A fitted model's guesses

1. Er on SiGe(001): ML-r2SCAN meta-GGA interface energy -2.52 J/m²
2. V$_{2}$AlC/Si (100) Schottky junction: ML-r2SCAN meta-GGA interface energy 0.80 J/m²
3. Pt5Ga3 on AlGaN2(000-1): ML-r2SCAN meta-GGA interface energy 1.57 J/m²
4. NiSb$_{2}$/GaN (10-10) Schottky junction: ML-r2SCAN meta-GGA interface energy 1.67 J/m²